Approximate values from a learned model

CuMnF2 (space group No. 14)
functional: ML-HSE06 hybrid DFT
estimated band gap: 1.44 eV

La3NiSe2 (space group No. 139)
functional: ML-HSE06 hybrid DFT
estimated band gap: 0.00 eV

BaCa4Zr2Ti3O15 (space group No. 6)
functional: ML-HSE06 hybrid DFT
estimated band gap: 4.05 eV

Li4Ba6Zn2NF17 (space group Cmmm)
functional: ML-HSE06 hybrid DFT
estimated band gap: 3.24 eV

Rb3KMg2Sn2 (space group Pm)
functional: ML-HSE06 hybrid DFT
estimated band gap: 0.40 eV

HgB4O7 (space group No. 31)
functional: ML-HSE06 hybrid DFT
estimated band gap: 3.68 eV

ZrSnSi4O12 (space group No. 15)
functional: ML-HSE06 hybrid DFT
estimated band gap: 6.20 eV

Sr3Sb2O8 (space group No. 166)
functional: ML-G0W0 with spin-orbit coupling
estimated band gap: 5.22 eV

SrBi2Y2O7 (space group No. 136)
functional: ML-HSE06 hybrid DFT
estimated band gap: 3.00 eV

AlRh2Ni (space group I-4m2)
functional: ML-HSE06 hybrid DFT
estimated band gap: 0.00 eV

CaGa4O7 (space group No. 15)
functional: ML-HSE06 hybrid DFT
estimated band gap: 4.47 eV

MgBiTiS4 (space group No. 74)
functional: ML-HSE06 hybrid DFT
estimated band gap: 1.45 eV

Y3Cu2NiSn4Pt (space group Immm)
functional: ML-HSE06 hybrid DFT
estimated band gap: 0.00 eV

YLuCO4 (space group No. 62)
functional: ML-HSE06 hybrid DFT
estimated band gap: 4.59 eV

BaGePdAs2 (space group No. 129)
functional: ML-HSE06 hybrid DFT
estimated band gap: 0.00 eV

Cs2MgCdAs2 (space group No. 12)
functional: ML-HSE06 hybrid DFT
estimated band gap: 1.27 eV